Approximate values from a learned model.

β-Al₀.₅In₀.₂₅Ga₁.₂₅O₃–β-Al₁.₂₅Y₀.₅Ga₀.₂₅O₃ heterointerface on a (010) β-Al₀.₂₅In₀.₅Ga₁.₂₅O₃ substrate by an ML model of a dielectric-dependent hybrid with spin–orbit coupling (remark: this method failed a lab check) -> VBM of β-Al₀.₅In₀.₂₅Ga₁.₂₅O₃ relative to β-Al₁.₂₅Y₀.₅Ga₀.₂₅O₃ 0.23 eV
KTaO3/Ba0.5Pb0.5SnO3 on SrHfO3(001) by an ML model of a dielectric-dependent hybrid with spin–orbit coupling (remark: this method failed a lab check) -> VBM of KTaO₃ relative to Ba₀.₅Pb₀.₅SnO₃ 0.06 eV
NaSb₀.₅Ta₀.₅O₃–KTaO₃ heterointerface on a (001) NaNbO₃ substrate by an ML model of a dielectric-dependent hybrid with spin–orbit coupling (remark: this method failed a lab check) -> VBM of NaTa₀.₅Sb₀.₅O₃ relative to KTaO₃ -0.45 eV
SrZrO₃–BiGaO₃ heterointerface on a (001) SrZr₀.₂₅Sn₀.₇₅O₃ substrate by an ML model of a dielectric-dependent hybrid with spin–orbit coupling (remark: this method failed a lab check) -> VBM of SrZrO₃ relative to BiGaO₃ -1.36 eV
β-Ga₀.₅Al₁.₅O₃–β-Ga₀.₇₅Al₁.₂₅O₃ heterointerface on a (001) β-Ga₂O₃ substrate by an ML model of a dielectric-dependent hybrid with spin–orbit coupling (remark: this method failed a lab check) -> VBM of β-Al₁.₅Ga₀.₅O₃ relative to β-Al₁.₂₅Ga₀.₇₅O₃ -0.08 eV
β-Al1.25In0.5Ga0.25O3/β-Al0.5Ga1.5O3 on β-Al1.25In0.25Ga0.5O3(001) by an ML model of a dielectric-dependent hybrid with spin–orbit coupling (remark: this method failed a lab check) -> VBM of β-Al₁.₂₅In₀.₅Ga₀.₂₅O₃ relative to β-Al₀.₅Ga₁.₅O₃ -0.07 eV
β-Al0.25Ga1.75O3/β-Al1.25In0.25Ga0.5O3 on β-Ga2O3(010) by an ML model of a dielectric-dependent hybrid with spin–orbit coupling (remark: this method failed a lab check) -> VBM of β-Al₀.₂₅Ga₁.₇₅O₃ relative to β-Al₁.₂₅In₀.₂₅Ga₀.₅O₃ 0.17 eV
KNb₀.₇₅Ta₀.₂₅O₃–Na₀.₅K₀.₅TaO₃ heterointerface on a (001) Ba₀.₅Pb₀.₅SnO₃ substrate by an ML model of a dielectric-dependent hybrid with spin–orbit coupling (remark: this method failed a lab check) -> VBM of KTa₀.₂₅Nb₀.₇₅O₃ relative to K₀.₅Na₀.₅TaO₃ 0.17 eV
β-Al₁.₂₅In₀.₂₅Ga₀.₅O₃–β-Al₀.₅In₀.₂₅Ga₁.₂₅O₃ heterointerface on a (2̄01) β-Al₀.₂₅Ga₁.₇₅O₃ substrate by an ML model of a dielectric-dependent hybrid with spin–orbit coupling (remark: this method failed a lab check) -> VBM of β-Al₁.₂₅In₀.₂₅Ga₀.₅O₃ relative to β-Al₀.₅In₀.₂₅Ga₁.₂₅O₃ -0.28 eV
β-In0.5Ga1.5O3/β-Al0.5In0.25Ga1.25O3 on β-Ga2O3(010) by an ML model of a dielectric-dependent hybrid with spin–orbit coupling (remark: this method failed a lab check) -> VBM of β-In₀.₅Ga₁.₅O₃ relative to β-Al₀.₅In₀.₂₅Ga₁.₂₅O₃ -0.05 eV
SrZrO₃–Pb₀.₅Sr₀.₅HfO₃ heterointerface on a (001) SrHf₀.₇₅Ti₀.₂₅O₃ substrate by an ML model of a dielectric-dependent hybrid with spin–orbit coupling (remark: this method failed a lab check) -> VBM of SrZrO₃ relative to Sr₀.₅Pb₀.₅HfO₃ -1.29 eV
KTaO₃–AgTaO₃ heterointerface on a (001) Ba₀.₅Pb₀.₅Ti₀.₂₅Ge₀.₇₅O₃ substrate by an ML model of a dielectric-dependent hybrid with spin–orbit coupling (remark: this method failed a lab check) -> VBM of KTaO₃ relative to AgTaO₃ -0.76 eV